Surrogate-model predictions

ML-predicted r2SCAN run on α-quartz GeO2, P(i) migration, singly positive finished: migration barrier = 1.39 eV
ML-predicted HSE06 run on HfZrO4 in Pc, C on O's site next to interstitial Cu, an ordered alloy finished: binding energy of the complex ((C(O)-Cu(i))′′′ from C(O)′′ + Cu(i)′, positive means attraction) = 0.57 eV
estimated r2SCAN run on BeO in P63mc, Pt migration by the interstitial mechanism, wurtzite, charge 0 finished: migration barrier = 1.01 eV
ML-HSE06 run on HfSiO4 in I41/amd, Cu on Hf's site next to Se on O's site finished: binding energy of the complex ((Cu(Hf)-Se(O))′ from Cu(Hf)′ + Se(O)×, positive means attraction) = 2.78 eV
surrogate HSE06 run on zinc-blende GaAs, vacancy-mediated Re diffusion on the Ga sublattice, triply negative finished: migration barrier = 2.28 eV
surrogate HSE06 run on wurtzite GaN in P63mc, no. 186, O–Na defect pair (O(N)–Na(Ga)) (remark: shallow levels aren't counted) finished: charge-state transition level (0/-) referenced to the VBM = 0.69 eV
ML-estimated HSE06 run on 4H-SiC in P63mc, Br on C's site next to interstitial K (remark: shallow levels aren't counted) finished: charge-state transition level (3+/2+) referenced to the VBM = 1.33 eV
estimated HSE06 run on corundum Al2O3, Bi(i) migration, singly positive finished: migration barrier = 1.68 eV
ML-estimated HSE06 run on 2H-WSe2 in P63/mmc, no. 194, Zn–Nb defect pair (Zn(W)–Nb(W)) (remark: shallow levels aren't counted) finished: charge-state transition level (2-/3-) referenced to the VBM = 1.22 eV
ML-predicted HSE06 run on cubic BN in F-43m, no. 216, O–Ag defect pair (O(i)–Ag(B)) finished: binding energy of the complex ((Ag(B)-O(i))′′′′ from Ag(B)′′ + O(i)′′, positive means attraction) = -1.04 eV
surrogate HSE06 run on β-Ga2O3 in C2/m, no. 12, vanadium interstitial defect complexed with F incorporated on the O sublattice finished: binding energy of the complex (Fermi energy at mid-gap, positive means attraction) = -0.76 eV
ML-predicted HSE06 run on Y2O3 in Ia-3, vanadium migration by the interstitial mechanism, bixbyite, charge +5 finished: migration barrier = 1.9 eV